Neural-network predictions for materials that may not exist

We ran ML-r²SCAN on rhombohedral B6Ba7O18Zr [No. 148] and found that its average electron effective mass is 4.0 m_0. We ran ML-r²SCAN+rVV10 on monoclinic Ba2Bi4Sc [No. 10] and found that its plasma energy ħω_p is 3.56 eV. We ran an ML model of the study of adsorption in HSE06+D4 (starting from r²SCAN's structures) on the (001) surface of ScAu3 [Pmmn] and found that its ΔE_ads(CO) at the HSE06-D4 level is -0.83 eV. We ran ML-r²SCAN on monoclinic AgO5ReSe [No. 14] and found that its hole eff. mass is 7.3 m_0. When tetragonal B12K2Ni2Y3 [No. 127] is calculated with ML-r²SCAN, the room-temperature resistivity is 45.1 μΩ-cm. We ran ML-r²SCAN+rVV10 with HSE06 band edges on the cubic Pd16S7(110)/α-SnWO4(010) interface (remark: this method failed a lab check) and found that its Schottky barrier to the conduction band is 0.44 eV. When orthorhombic Na3NbS4 [No. 58] is calculated with ML-r²SCAN, the average electron effective mass is 2.67 m_0. We ran ML-HSE06+SOC on Ge/InP on Si0.875Ge0.125(001) (remark: this method failed a lab check) and found that its ΔEv (Ge relative to InP) is 0.82 eV. We ran ML-r²SCAN+rVV10 on monolayer ZrNCl on In(101) and found that its rigid work of separation is 0.32 J/m². We ran ML-HSE on glassy Ge19Si29S52 (at.%) (remark: a learned potential made the glass) and found that its estimated energy gap excluding band tails is 2.56 eV. When orthorhombic AgSe3Zn2 [No. 71] is calculated with ML-r²SCAN+rVV10, the modulus of elasticity in shear is 26.3 GPa. We ran ML-r²SCAN+U on tetragonal F4Sn [No. 88] and found that its hole eff. mass is 9.6 m_0.